Surrogate-model predictions

Compound	Functional	Remark	Work of separation [J m⁻²]
Sb2TeSe2(0001) deposited on Ac2O3(01-11)	ML-r2SCAN+rVV10	-	0.72
NbIr(110) deposited on AlB2(10-11)	ML-r2SCAN+rVV10	-	4.57
BaNb4O6(001) deposited on NdS(100)	ML-r2SCAN+rVV10	-	2.14
P63/mmc Pt2B(0001) on P4/mmm Ba2Nb5O9(001)	ML-r2SCAN+rVV10	-	2.01
KZnF3(110) deposited on InGaAs2(001) [zincblende (100)]	ML-r2SCAN+rVV10	-	0.5
NbB(010) deposited on YVO4(100)	ML-r2SCAN+rVV10	this method failed a lab check: work of separation	1.99
Fm-3m KCl(100) on Pn-3m SiC2N4(100)	ML-r2SCAN+rVV10	-	0.42
XeF3(11-1) deposited on PbSe(100)	ML-r2SCAN+rVV10	-	1.52
TmIn3(111) deposited on Os(0001)	ML-r2SCAN+rVV10	-	3.37
Pd2Si(10-10) deposited on MgSe2(110)	ML-r2SCAN+rVV10	this method failed a lab check: work of separation	1.68
VN(100) deposited on ZnAl2Te4(100)	ML-r2SCAN+rVV10	this method failed a lab check: work of separation	0.38
cubic ZrO2(110) deposited on Cs2TeCl6(110)	ML-r2SCAN+rVV10	-	0.4